Estimated by a model fitted to DFT

ML-r2SCAN+rVV10 run on I4/mcm V5Si3 (110)/Fm-3m LaTe (100) junction finished: work of separation per unit area = 1.9 J m-2
ML-r2SCAN+rVV10 run on Pbcn V2C (110)/P4/nmm LaCuOSe (100) junction (remark: this method failed a lab check: work of separation) finished: work of separation per unit area = 2.42 J m-2
ML-r2SCAN+rVV10 run on P63/mmc Hf2S (0001)/I4/mmm TiH2 (101) junction finished: work of separation per unit area = 2.76 J m-2
ML-r2SCAN+rVV10 run on Pm-3n Nb3Ge (111)/P-3m1 CaMg2N2 (0001) junction (remark: this method failed a lab check: work of separation) finished: work of separation per unit area = 2.41 J m-2
ML-r2SCAN+rVV10 run on P-6m2 WC (10-10)/Fm-3m NaCl (100) junction (remark: this method failed a lab check: work of separation) finished: work of separation per unit area = 0.36 J m-2
ML-r2SCAN+rVV10 run on C2/m CoGe (110)/I-42d AgAlSe2 (101) junction (remark: this method failed a lab check: work of separation) finished: work of separation per unit area = 1.24 J m-2
ML-r2SCAN+rVV10 run on Fm-3m TiC (100)/P3121 IrGe4 (10-11) junction finished: work of separation per unit area = 2.18 J m-2
ML-r2SCAN+rVV10 run on Fm-3m Ir (100)/R-3m CaCN2 (01-12) junction (remark: this method failed a lab check: work of separation) finished: work of separation per unit area = 1.36 J m-2
ML-r2SCAN+rVV10 run on Pm-3m FeCo (110)/P63/mcm Hf5Ge3 (10-10) junction finished: work of separation per unit area = 4.4 J m-2
ML-r2SCAN+rVV10 run on P63/mmc Er (0001)/Pnma Nb2C (201) junction finished: work of separation per unit area = 3.65 J m-2
ML-r2SCAN+rVV10 run on I4/mmm Hf3Te2 (001)/Fm-3m LaMg3 (110) junction finished: work of separation per unit area = 0.93 J m-2
ML-r2SCAN+rVV10 run on P6/mmm YCu5 (10-10)/C2/c ZnSiO3 (110) junction (remark: this method failed a lab check: work of separation) finished: work of separation per unit area = 2.15 J m-2
ML-r2SCAN+rVV10 run on R-3c Ga2O3 (0001)/Pnma BaH2 (100) junction finished: work of separation per unit area = 1.66 J m-2
ML-r2SCAN+rVV10 run on Fd-3m HfMo2 (111)/C2 Ni5Ge3 (100) junction finished: work of separation per unit area = 4.71 J m-2
ML-r2SCAN+rVV10 run on TiN(001) on ReB2(10−10) (rhenium diboride structure) (remark: this method has passed no lab check, and failed one on pairs that react) finished: interface separation energy = 2.49 J m-2
ML-r2SCAN+rVV10 run on P-421m BaS3(001) on F-43m BAs(100) finished: work of separation per unit area = 1.16 J m-2
ML-r2SCAN+rVV10 run on P-6m2 TaN (10-10)/Pmn21 Te2SO7 (010) junction (remark: this method failed a lab check: work of separation) finished: work of separation per unit area = 0.58 J m-2
ML-r2SCAN+rVV10 run on Fm-3m HoAs(100) on I4/mmm MoSi2(001) finished: work of separation per unit area = 1.61 J m-2
ML-r2SCAN+rVV10 run on Im-3m Fe(100) on P-6m2 ZrTe(11-20) finished: work of separation per unit area = 2.31 J m-2
ML-r2SCAN+rVV10 run on Pm-3m NdCd (100)/P21/m ZrS3 (001) junction (remark: this method failed a lab check: work of separation) finished: work of separation per unit area = 2.64 J m-2
ML-r2SCAN+rVV10 run on P63/mmc PtSb (10-11)/Fm-3m PbTe (100) junction (remark: this method failed a lab check: work of separation) finished: work of separation per unit area = 1.11 J m-2
ML-r2SCAN+rVV10 run on Pbam Ca2SnO4 (010)/I4/mmm Bi2O2Se (101) junction finished: work of separation per unit area = 0.86 J m-2
ML-r2SCAN+rVV10 run on Fd-3m YIr2 (111)/Fm-3m ScSe (100) junction finished: work of separation per unit area = 2.33 J m-2
ML-r2SCAN+rVV10 run on Fm-3m LaS(100) on Fm-3m NbC(100) finished: work of separation per unit area = 1.32 J m-2